Learned estimates of DFT results for possibly hypothetical materials (not calculations).

[ML-HSE06+SOC] In0.75Al0.1875Ga0.0625As/InAs0.625P0.375 on In0.875Al0.125As(001) (remark: this method failed a lab check): Ev(In0.75Al0.1875Ga0.0625As) - Ev(InAs0.625P0.375) = 0.1 eV
[ML-HSE06+SOC] junction between In0.375Ga0.625As0.0625Sb0.9375 and ZnS1−xTex (x = 0.6875), pseudomorphic on GaSb(001) (remark: this method failed a lab check): Ev(In0.375Ga0.625As0.0625Sb0.9375) - Ev(ZnS0.3125Te0.6875) = 0.8 eV
[ML-HSE06+SOC] ZnO/In0.125Ga0.875N on ZnO(0001) (remark: this method failed a lab check): Ev(ZnO) - Ev(In0.125Ga0.875N) = -0.1 eV
[ML-HSE06+SOC] In0.25Ga0.75N/In0.25Al0.125Ga0.625N on GaN(0001) (remark: this method failed a lab check): Ev(In0.25Ga0.75N) - Ev(In0.25Al0.125Ga0.625N) = 0.1 eV
[ML-HSE06+SOC] junction between P1−xGex (x = 0.25) and Si1−xSnx (x = 0.125), pseudomorphic on Ge(001) (remark: this method failed a lab check): Ev(P0.75Ge0.25) - Ev(Si0.875Sn0.125) = -0.1 eV
[ML-HSE06+SOC] junction between ZnS1−xSex (x = 0.75) and CdxMg1−xS (x = 0.8125), pseudomorphic on AlP(110) (remark: this method failed a lab check): Ev(ZnS0.25Se0.75) - Ev(Cd0.8125Mg0.1875S) = 0.5 eV
[ML-HSE06+SOC] junction between GaAs1−xSbx (x = 0.8125) and InxAl1−xAs (x = 0.8125), pseudomorphic on InAs(001) (remark: this method failed a lab check): Ev(GaAs0.1875Sb0.8125) - Ev(In0.8125Al0.1875As) = 0.6 eV
[ML-HSE06+SOC] In0.375Al0.625P/CdS0.6875Se0.25Te0.0625 on GaAs(001) (remark: this method failed a lab check): Ev(In0.375Al0.625P) - Ev(CdS0.6875Se0.25Te0.0625) = 0.1 eV
[ML-HSE06+SOC] InAs0.75P0.25/InAs on InP(001) (remark: this method failed a lab check): Ev(InAs0.75P0.25) - Ev(InAs) = -0.1 eV
[ML-HSE06+SOC] junction between Zn0.8125Cd0.1875S0.625Se0.375 and MgS, pseudomorphic on Si0.375Ge0.625(001) (remark: this method failed a lab check): Ev(Zn0.8125Cd0.1875S0.625Se0.375) - Ev(MgS) = 1.3 eV
[ML-HSE06+SOC] In0.6875Ga0.3125As/In0.5625Al0.4375As on GaP0.25Sb0.75(001) (remark: this method failed a lab check): Ev(In0.6875Ga0.3125As) - Ev(In0.5625Al0.4375As) = 0.2 eV
[ML-HSE06+SOC] junction between CdS1−xTex (x = 0.1875) and GaAs1−xSbx (x = 0.5625), pseudomorphic on InAs(001) (remark: this method failed a lab check): Ev(CdS0.8125Te0.1875) - Ev(GaAs0.4375Sb0.5625) = -1.3 eV
[ML-HSE06+SOC] GaAs0.1875Sb0.8125/GaAs0.4375Sb0.5625 on InP(001) (remark: this method failed a lab check): Ev(GaAs0.1875Sb0.8125) - Ev(GaAs0.4375Sb0.5625) = 0.2 eV
[ML-HSE06+SOC] AlAs0.9375P0.0625/GaAs0.875Sb0.125 on GaAs(110) (remark: this method failed a lab check): Ev(AlAs0.9375P0.0625) - Ev(GaAs0.875Sb0.125) = -0.9 eV
[ML-HSE06+SOC] junction between InAs and Hg0.5Zn0.5S0.9375Se0.0625, pseudomorphic on InP(001) (remark: this method failed a lab check): Ev(InAs) - Ev(Hg0.5Zn0.5S0.9375Se0.0625) = 0.9 eV
[ML-HSE06+SOC] junction between CdS and In0.125Al0.75Ga0.125As0.6875Sb0.3125, pseudomorphic on Zn0.625Cd0.375Se(001) (remark: this method failed a lab check): Ev(CdS) - Ev(In0.125Al0.75Ga0.125As0.6875Sb0.3125) = -1.5 eV
[ML-HSE06+SOC] junction between ZnxCd1−xTe (x = 0.625) and Cd0.0625Mg0.9375S0.5Te0.5, pseudomorphic on GaSb(001) (remark: this method failed a lab check): Ev(Zn0.625Cd0.375Te) - Ev(Cd0.0625Mg0.9375S0.5Te0.5) = 1.0 eV
[ML-HSE06+SOC] junction between In0.125Al0.0625Ga0.8125As and In0.6875Ga0.3125As0.6875P0.3125, pseudomorphic on InP(001) (remark: this method failed a lab check): Ev(In0.125Al0.0625Ga0.8125As) - Ev(In0.6875Ga0.3125As0.6875P0.3125) = 0.2 eV
[ML-HSE06+SOC] junction between InP and InxAl1−xAs (x = 0.4375), pseudomorphic on Hg0.1875Cd0.8125S(110) (remark: this method failed a lab check): Ev(InP) - Ev(In0.4375Al0.5625As) = -0.2 eV
[ML-HSE06+SOC] junction between InxAl1−xP (x = 0.75) and InAs1−xPx (x = 0.6875), pseudomorphic on In0.375Al0.625As(001) (remark: this method failed a lab check): Ev(In0.75Al0.25P) - Ev(InAs0.3125P0.6875) = -0.4 eV
[ML-HSE06+SOC] junction between In0.125Al0.875As0.375P0.625 and GaAs, pseudomorphic on GaAs(001) (remark: this method failed a lab check): Ev(In0.125Al0.875As0.375P0.625) - Ev(GaAs) = -0.7 eV
[ML-HSE06+SOC] junction between Al0.625Ga0.375As0.8125P0.1875 and InxAl1−xAs (x = 0.0625), pseudomorphic on GaAs(001) (remark: this method failed a lab check): Ev(Al0.625Ga0.375As0.8125P0.1875) - Ev(In0.0625Al0.9375As) = 0.1 eV
[ML-HSE06+SOC] junction between AlAs1−xPx (x = 0.6875) and InxGa1−xP (x = 0.5625), pseudomorphic on AlAs0.6875P0.3125(001) (remark: this method failed a lab check): Ev(AlAs0.3125P0.6875) - Ev(In0.5625Ga0.4375P) = -0.4 eV
[ML-HSE06+SOC] junction between Zn0.625Mg0.375Se0.6875Te0.3125 and In0.625Al0.375As0.5625P0.4375, pseudomorphic on GaAs(110) (remark: this method failed a lab check): Ev(Zn0.625Mg0.375Se0.6875Te0.3125) - Ev(In0.625Al0.375As0.5625P0.4375) = -0.4 eV